Estimates, from a fitted model

compound | ML-estimated energy gap [eV]
CuZrO3 = 2.67
ZnW0.9Mo0.1O4 = 3.49
Pm-3m Cu0.2Ag2.8SBr = 1.15
ZnPBiSe = 0.71
Bi₀.₃₇Sb₁.₆₃Te₃ = 0.18
Na₄Li₆Zn₃Sn₆S₂₀ = 2.83
Cd₀.₇₃Mg₀.₂₇Se = 2.35
LiInGeS₄ = 3.23
Ga1.5Al0.5S3 = 3.32
SnAg₂PdSe₄ = 0.76
BiSc₀.₉₇Ni₀.₀₃S₃ = 1.13
CsYSe₂ = 3.16
P21 NaAsP2S6 = 2.62
Sr₃AlP₃ = 1.58
NbAgS3 = 0.84
WS₁.₁₆Se₀.₈₄ = 1.88
K2S0.5Se0.5 = 2.03
SmIn₃N₃Cl₁₂F₁₅ = 3.35
Gd0.9Sc1.1Se3 = 1.20
Hg₀.₁₁Mn₀.₈₉Te = 1.31
WS₁.₈₄Se₀.₁₆ = 1.99
Mg0.18Cu0.82Zr2O5 = 2.61
BaNb₂V₂S₁₁ = 0.66
Hg₀.₉₅Zn₀.₀₅Te = 0.13
CeY4Se2S6 = 1.78
Ca₂CdSeO₆ = 3.90
Cs₃Sb₁.₃₃Bi₀.₆₇Cl₉ = 2.81
VInH₄O₆ = 3.40
Al₀.₇₇In₀.₂₃As₀.₇₆Sb₀.₂₄ = 1.68
Ba₂V₁.₉Ti₀.₁ZnO₈ = 3.19
Al₅.₅₄₄Cu₀.₀₈₈₁Ag₀.₇₉₂₉Se₇.₅₇₅ = 2.74
Fe₂O₂.₉₅F₀.₀₅ = 2.20